Surrogate-model predictions

Crystal	Symmetry	System	Functional	Remark	Result
monoclinic HfO<sub>2</sub>	#14	N in an interstitial position complexed with N incorporated on the O sublattice	ML-DFT-HSE06	-	binding energy of the complex for neutral pair from neutral constituents (positive = bound) 2.47 eV
wurtzite GaN	P63mc	Ni on Ga's site next to interstitial Cu	ML-DFT-HSE06	shallow levels aren't counted	E(+1/0) - E<sub>VBM</sub> 1.02 eV
alpha-Al2O3	R-3c	Fe on Al's site next to Ti on Al's site	ML-predicted DFT-HSE06	-	binding energy of the complex for Fermi level at the valence band maximum (positive = bound) -0.89 eV